Machine-learned estimates follow: all values approximate what the named method would give, and none is a calculation or measurement. Some random noise has been added.

At the surrogate HSE06 level, the interstitial trapping energy (energy before capture minus energy after, neutral charge states throughout) for the S_i defect held at a complex of one vacancy and three As on adjoining lattice sites in germanium is 1.53 eV.
The surrogate r2SCAN result for the segregation energy (negative when the best interface site is more stable than a site inside the semiconductor) of Sn occupying one Ge site at the interface that Ge(111) forms with Nb3Ge (remark: an idealized interface) is -0.31 eV.
For SiGe, ordered as zinc blende (the real alloy is random) with interstitial vanadium sitting right next to one In atom in place of a host Si atom, the neutral-state binding energy expected from surrogate HSE06 is about 1.5 eV.
Method: surrogate HSE06; property: neutral-pair binding energy (positive when the pair is more stable than its separate neutral parts); structure: a pair of adjacent defects in Ge (Fd-3m) comprising a substitutional Ti atom and a single W interstitial; value: about 1.8 eV.
For the neutral binding energy (referenced to the two isolated neutral defects, positive if pairing is favoured) of a complex of one Nb atom in an interstitial position and substitutional La on the Ge site at nearest-neighbour separation in Ge, surrogate HSE06 yields 2.1 eV.
Surrogate r2SCAN | the In(101)/FeB-type HfSi(111) interface with H at a coverage of 1/3 ML (remark: not checked against measurements) | impurity-modified work of separation | 0.8 J/m²
Property: segregation energy (final minus initial energy as the dopant leaves the semiconductor interior for the best interface site); system: the Zn interstitial at the Na/Si(110) interface (remark: an idealized interface); surrogate r2SCAN value: -2.1 eV.
In the surrogate HSE06 description of substitutional Li on the Mo site next to the V_Se defect in monolayer MoSe2, the pair dissociation energy (energy needed to split the neutral pair into isolated neutral defects) is 2.5 eV.
